Rough figures, taken from calculations and perturbed at random

At the approximate HSE06 level, an interstitial H atom in the first coordination shell of the H_i defect in rutile SnO2 (P42/mnm) shows a neutral binding energy of -0.51 eV.
According to approximate HSE06, lithium at a zinc site paired with a fluorine atom at an interstitial site in crystalline InGaZnO4, with Ga and Zn ordered in rows (remark: Li_Zn–F_i can rearrange into a lower defect; F_i can rearrange into a lower defect) has a binding energy associated with Li_Zn(-1) + F_i(-1) → Li_Zn–F_i(-2) of -0.01 eV.